{"formula": "GeMo2O8", "sg": "C2/m", "case": "at 300 K", "xc": "ML-r2SCAN+rVV10", "lattice thermal conductivity without isotope scattering [W/(m K)]": 6.6}
{"formula": "SrNaP", "sg": "P4/nmm", "xc": "ML-r2SCAN meta-GGA", "average lattice thermal conductivity κL at room temperature without isotope scattering (Boltzmann transport equation, r2SCAN) [W/(m K)]": 2.29}
{"formula": "TiGaF5", "sg": "C2/c", "case": "temp. 300 K", "xc": "ML-r2SCAN+U+rVV10", "lattice thermal conductivity without isotope scattering [W/(m K)]": 1.14}
{"formula": "Mg4Se3O", "sg": "R3m", "case": "at 300 K", "xc": "ML-r2SCAN+rVV10", "lattice thermal conductivity without isotope scattering [W/(m K)]": 10.9}